Estimated by a model fitted to DFT

tetragonal SnO, In on Sn's site next to Na on Sn's site
functional: ML-estimated HSE06
remark: shallow levels aren't counted
transition level above valence band (-1/-2): 0.27 eV

tetragonal SrTiO3, defect pair of a vanadium interstitial and substitutional Si on the Ti site
functional: surrogate HSE06 hybrid DFT
remark: shallow levels aren't counted
E(1+/0) - E_VBM: 3.03 eV

α-Al2O3 [R-3c], V_Al vacancy beside a Sn_Al substitution
functional: estimated HSE06
remark: shallow levels aren't counted
position of the +1/0 level above the VBM: 1.12 eV

β-Si3N4, interstitial N next to interstitial O
functional: estimated HSE06
remark: shallow levels aren't counted
transition level above valence band (-3/-5): 4.72 eV

zircon, ZrSiO4, La on Zr's site next to interstitial Cu
functional: estimated HSE06
remark: shallow levels aren't counted
(+1/0) level measured from the valence band maximum: 2.61 eV

polar orthorhombic HfO2, As on Hf's site next to La on Hf's site
functional: ML-predicted HSE06
remark: shallow levels aren't counted
ε(0/-2) referenced to the valence band edge: 3.58 eV

wurtzite AlN, complex of substitutional beryllium on the aluminum sublattice and a nitrogen atom at an interstitial site
functional: ML-estimated HSE06
remark: shallow levels aren't counted
ε(+1/0) − E_V: 1.36 eV

anatase TiO2 [I41/amd], Be_Ti substitutional defect adjacent to substitutional Y on the Ti site
functional: ML-predicted HSE06
remark: shallow levels aren't counted
0/-1 ionization level above the VBM: 1.14 eV